Estimates for ideal, clean interfaces

ML-estimated r2SCAN+rVV10 predicts that Pm-3n Mo3Si(100) covered by Fm-3m La(110) has a work of separation of 3.09 J/m².